Properties predicted by machine learning for known or invented materials

We ran ML-r2SCAN+rVV10 and r2SCAN on Cs6Cd6Te11 (P1) and found that its hole Frohlich coupling is 3.5.
When rhombohedral YI3 (R-3) is calculated with ML-r2SCAN+rVV10 and r2SCAN, the hole Frohlich coupling is 2.72.
We ran ML-r2SCAN on Cs2BeMoO4 (I-4) and found that its hole Frohlich coupling is 6.4.
When AgMn2Br5 (C2/c) is calculated with ML-r2SCAN+rVV10 and r2SCAN, the hole Frohlich coupling is 4.0.
We ran ML-r2SCAN+rVV10 and r2SCAN on monoclinic Ag2AlGaTe2Se2 (C2) and found that its hole Frohlich coupling is 0.52.
When tetragonal Cs4EuMgAs4P4O24 (I-4) is calculated with ML-r2SCAN, the hole Frohlich coupling is 20.9.
We ran ML-r2SCAN+rVV10 and r2SCAN on monoclinic SiS (C2) and found that its hole Frohlich coupling is 0.55.
When Ba4GeS5 (I4) is calculated with ML-r2SCAN+rVV10 and r2SCAN, the hole Frohlich coupling is 5.1.
When MgGa2GeN4 (Cmc21) is calculated with ML-r2SCAN, the hole Frohlich coupling is 1.29.
We ran ML-r2SCAN+rVV10 and r2SCAN on Ag2InAlS2Se2 (C2) and found that its hole Frohlich coupling is 1.07.
We ran ML-r2SCAN+rVV10 and r2SCAN on tetragonal Ag6NbVS8 (P-4m2) and found that its hole Frohlich coupling is 0.264.
We ran ML-r2SCAN+rVV10 and r2SCAN on BePd2F6 (C2/c) and found that its hole Frohlich coupling is 3.08.
We ran ML-r2SCAN on orthorhombic Ba3CdPu2O9 (P212121) and found that its hole Frohlich coupling is 6.4.
When monoclinic K2In2Te3S (C2) is calculated with ML-r2SCAN+rVV10 and r2SCAN, the hole Frohlich coupling is 1.67.
We ran ML-r2SCAN on monoclinic FrSiNbO5 (C2/c) and found that its hole Frohlich coupling is 6.4.
When monoclinic K2TeSe2 (P2/c) is calculated with ML-r2SCAN+rVV10 and r2SCAN, the hole Frohlich coupling is 2.01.
When cubic Mg6ZrO8 (Fm-3m) is calculated with ML-r2SCAN, the hole Frohlich coupling is 5.9.
We ran ML-r2SCAN+rVV10 and r2SCAN on PrOCl (P4/nmm) and found that its hole Frohlich coupling is 4.6.
When orthorhombic Ca3MgSe4 (Cmmm) is calculated with ML-r2SCAN+rVV10 and r2SCAN, the hole Frohlich coupling is 1.92.
When monoclinic Ga2SbAs (C2/c) is calculated with ML-r2SCAN+rVV10 and r2SCAN, the hole Frohlich coupling is 0.078.
When monoclinic C4H8Cl2SiO2 (C2/c) is calculated with ML-r2SCAN+rVV10 and r2SCAN, the hole Frohlich coupling is 5.2.
We ran ML-r2SCAN+rVV10 and r2SCAN on orthorhombic Ba2Ra2P2O (Pna21) and found that its hole Frohlich coupling is 2.06.
We ran ML-r2SCAN+rVV10 and r2SCAN on monoclinic Cs2K14Ge7BiAu8 (C2) and found that its hole Frohlich coupling is 2.42.